# Values estimated by a neural network for known or invented materials (not simulated directly)

ML-r2SCAN gives Ba2 O4 Sb1 (space group C2) (remark: without LO-TO splitting) an ω_max(Γ) of 619 cm^-1.

ML-r2SCAN gives Al1 B1 K1 O6 Ta1 (space group Cm) (remark: without LO-TO splitting) an ω_max(Γ) of 1193 cm^-1.

ML-r2SCAN predicts that CaFeGe2 (space group Cmcm) (remark: without LO-TO splitting) has an ω_max(Γ) of 273 cm^-1.

ML-PBE0 predicts that C22H28Cl6O9 (space group R3m) (remark: without LO-TO splitting) has an ω_max(Γ) of 3258 cm^-1.

ML-HSE06 gives As3 Nb1 O7 (space group P-1) (remark: without LO-TO splitting) an ω_max(Γ) of 961 cm^-1.

ML-r2SCAN+rVV10 gives C3H5Cl3MnP2 (space group C2/c) (remark: without LO-TO splitting) an ω_max(Γ) of 2865 cm^-1.

ML-r2SCAN predicts that Al4 C4 Si1 (space group Pnma) (remark: without LO-TO splitting) has an ω_max(Γ) of 927 cm^-1.

ML-r2SCAN+rVV10 predicts that potassium hydrogen sulfide (space group I4/m) (remark: without LO-TO splitting) has an ω_max(Γ) of 2742 cm^-1.

ML-r2SCAN+rVV10 predicts that Ag1 S1 Sc1 Se1 (space group Cm) (remark: without LO-TO splitting) has an ω_max(Γ) of 315 cm^-1.

ML-r2SCAN gives Ca1 Hg2 O3 (space group P-1) (remark: without LO-TO splitting) an ω_max(Γ) of 619 cm^-1.

ML-HSEsol gives Au1 Cl2 Tl1 (space group R-3m) (remark: without LO-TO splitting) an ω_max(Γ) of 342 cm^-1.

ML-r2SCAN gives Ca2 Ga2 O5 (space group Ima2) (remark: without LO-TO splitting) an ω_max(Γ) of 749 cm^-1.